Surrogate-model predictions (not simulated directly).

We ran ML-r2SCAN+rVV10 on NiSi(111) (MnP type) covered by Pd(001) (remark: this method failed a lab check) and found that its ideal work of separation (W_sep) is 4.16 J/m². We ran ML-r2SCAN+rVV10 on Co(0001) on Ti2N(101) (anti-rutile structure) (remark: this method failed a lab check) and found that its ideal work of separation (W_sep) is 3.40 J/m². We ran ML-r2SCAN+rVV10 on PdCoO2(01−12) (delafossite type) covered by Ba(110) (remark: this method failed a lab check) and found that its ideal work of separation (W_sep) is 2.59 J/m². When Bi2O3(−101) (bismite type) covered by Cu3Au(111) is calculated with ML-r2SCAN+rVV10 (remark: this method failed a lab check), the ideal work of separation (W_sep) is 0.76 J/m². We ran ML-r2SCAN+rVV10 on Li3PO4(010) (lithiophosphate type) covered by Zn(0001) (remark: this method failed a lab check) and found that its ideal work of separation (W_sep) is 0.42 J/m². When Sc2O3(110) (bixbyite type) covered by Nb(110) is calculated with ML-r2SCAN+rVV10 (remark: this method failed a lab check), the ideal work of separation (W_sep) is 1.69 J/m². When Pt2Si(112) (ThH2 type) covered by RuAl(110) is calculated with ML-r2SCAN+rVV10 (remark: this method failed a lab check), the ideal work of separation (W_sep) is 3.75 J/m². When Hf(0001) on GaPO4(01−12) (berlinite structure) is calculated with ML-r2SCAN+rVV10 (remark: this method failed a lab check), the ideal work of separation (W_sep) is 2.80 J/m². We ran ML-r2SCAN+rVV10 on La2SiO5(−101) (X1 oxyorthosilicate type) covered by Bi(0001) (remark: this method failed a lab check) and found that its ideal work of separation (W_sep) is 0.36 J/m². We ran ML-r2SCAN+rVV10 on HfSi2(111) (C49 type) covered by Ca(001) (remark: this method failed a lab check) and found that its ideal work of separation (W_sep) is 1.78 J/m². When Zr-ended ZrB2(0001) (aluminium diboride type) covered by Be(0001) is calculated with ML-r2SCAN+rVV10 (remark: this method failed a lab check), the ideal work of separation (W_sep) is 4.22 J/m². We ran ML-r2SCAN+rVV10 on RuB2(210) (ruthenium diboride type) covered by La(111) (remark: this method failed a lab check) and found that its ideal work of separation (W_sep) is 3.46 J/m².